Estimates for ideal, clean interfaces

According to ML-estimated r2SCAN+rVV10, hexagonal Sc5Ge3(10-10) grown on cubic LaMg(110) has a work of separation W_sep of 2.08 J m⁻².
According to ML-estimated r2SCAN+rVV10, rhombohedral PtTe(0001) grown on cubic Co(100) has a work of separation W_sep of 1.88 J m⁻².
At the ML-estimated r2SCAN+rVV10 level, tetragonal NbP(101) grown on cubic ZrRu(100) shows a work of separation W_sep of 4.39 J m⁻².
According to ML-estimated r2SCAN+rVV10, monoclinic MoO2(100) grown on hexagonal WC(11-20) has a work of separation W_sep of 3.13 J m⁻².
At the ML-estimated r2SCAN+rVV10 level, hexagonal NiSb(10-11) grown on cubic YAg(110) shows a work of separation W_sep of 2.69 J m⁻².
According to ML-estimated r2SCAN+rVV10, hexagonal Mo2GaC(0001) grown on rhombohedral PtTe(0001) has a work of separation W_sep of 2.53 J m⁻².
According to ML-estimated r2SCAN+rVV10, Pm-3m LaMg(100) on Fm-3m LaH2(110) has a work of separation W_sep of 1.4 J m⁻².
At the ML-estimated r2SCAN+rVV10 level, hexagonal Sm(0001) grown on cubic Mo3Si(111) shows a work of separation W_sep of 3.7 J m⁻².
According to ML-estimated r2SCAN+rVV10, hexagonal WN(10-10) grown on tetragonal MoO2(100) has a work of separation W_sep of 0.78 J m⁻².
According to ML-estimated r2SCAN+rVV10, the YB-terminated YB2(11−21)–Mo(110) interface (remark: this method has passed no lab check, and failed one on pairs that react) has a work of separation W_sep of 4.27 J m⁻².
According to ML-estimated r2SCAN+rVV10, the Mo-terminated Mo3Si(110)–Ru(0001) interface (remark: this method has passed no lab check, and failed one on pairs that react) has a work of separation W_sep of 5.22 J m⁻².
According to ML-estimated r2SCAN+rVV10, Pb(001) on Ti2N(101) (anti-rutile structure) (remark: this method has passed no lab check, and failed one on pairs that react) has a work of separation W_sep of 1.83 J m⁻².
At the ML-estimated r2SCAN+rVV10 level, orthorhombic FeAl3Si2(001) grown on cubic HfPdSn(100) (remark: this method failed a lab check: work of separation) shows a work of separation W_sep of 2.96 J m⁻².
According to ML-estimated r2SCAN+rVV10, cubic Rb2Te(111) grown on rhombohedral B6P(0001) has a work of separation W_sep of 0.69 J m⁻².
According to ML-estimated r2SCAN+rVV10, tetragonal TaNi2(001) grown on tetragonal ZrSiSe(001) has a work of separation W_sep of 1.71 J m⁻².
According to ML-estimated r2SCAN+rVV10, monoclinic Nb6C5(11-1) grown on tetragonal Cu2HgSiTe4(103) (remark: this method failed a lab check: work of separation) has a work of separation W_sep of 2.43 J m⁻².